Surrogate-model predictions

Compound & Symmetry & Case & Method & Binding energy for Li_{i}^{•} + O_{i}^{•} → (Li_{i}-O_{i})^{••} (positive if bound) [eV] \\
\hline
monoclinic hafnium(IV) oxide & P21/c & O_{i}–Li_{i} & ML-estimated HSE06 & -0.06 \\